Mn2ZnNiO4 in P-43m was studied in ML-HSE06 hybrid DFT, where its birefringence δ equals 0.000.
Within ML-r2SCAN and HSE06, Ca2H3Br in P-3m1 is found to have a birefringence δ of 0.101.
Hf3GeO8 in P1 was studied in ML-r2SCAN meta-GGA, where its birefringence δ equals 0.063.
V3CrMo2I4O21 in P1 was studied in ML-r2SCAN+U and HSE06, where its birefringence δ equals 0.178.